According to an ML model of the study of adsorption in HSE06 (starting from r2SCAN's structures), a (0001)-oriented CPbTh2 surface in P-62c has an adsorption energy of H by HSE06 of -1.20 eV. At the ML-DFT-HSE06 level, ClF6HgP in C2 shows a predicted band gap of 3.92 eV. According to ML-r2SCAN+rVV10, amorphous Zr96Al4 oxide (remark: a learned potential made the glass) has a formation energy of -3.65 eV/atom. At the ML-r2SCAN+rVV10 with HSE06 band edges level, rhombohedral RbNdSe2(0001) deposited on rhombohedral Bi2Te2Se(0001) (remark: 4f levels left out) shows a valence offset (film less substrate) of 1.05 eV. According to ML-r2SCAN with HSE06 band edges, a Na-on-Ho antisite in trigonal Na3HoSb2 in P-3m1, No. 164 (in the growth that favours it most) (remark: further charges may be stable) has a formation energy with Fermi level in mid gap of 0.02 eV. At the ML-DFT-HSE06 level, O-site Cl (Cl_O) in MgO2Zn in Pmc2_1 (remark: further charges may be stable) shows a transition level above valence band (+1/0) of 3.81 eV. According to ML-r2SCAN+rVV10, Ga2SiTe in I-42d has a mean lattice thermal conductivity with one isotope of each element at 300 K by the Boltzmann equation in r2SCAN of 12.9 W/(m K). At the ML model of a learned potential level, melt-quenched amorphous Ge37Sb29Se29S5 shows a density of 5.06 g/cm³. According to an ML model of a learned potential, melt-quenched amorphous Mg0.59Si0.41O0.811N0.399 has a density of 2.83 g/cm³. At the ML model of the study of adsorption in HSE06 (starting from r2SCAN+D4's structures) level, a (20-1)-oriented Ge2S7Sb4ScTe4 surface in C2 shows an adsorption energy of CO by HSE06 of -0.27 eV. According to ML-DFT-r2SCAN, SnTaF7 in P21/m has a mean electron effective mass of 6.6 m_e. At the ML-DFT-HSE06 level, AgCrS4Ti in Cm shows a predicted band gap of 0.97 eV. According to ML-DFT-r2SCAN, Mo3Re on amorphous HfSiO4 with 4.5 O/nm² between them (remark: a learned potential made the glass) has a unrelaxed work of separation of 1.72 J/m². At the ML-r2SCAN with HSE06 band edges level, the TaTe2–GaN(000-1) interface (remark: this method failed a lab check) shows an electron barrier of 1.31 eV. According to ML-DFT-r2SCAN, BaGa3O30S4Sc11 in Cmc2_1 has a bulk modulus of 126 GPa. At the ML-DFT-r2SCAN level, a (100)-oriented Al2O12P3Rb3 surface in Cmc2_1 shows an ionization energy of 5.74 eV.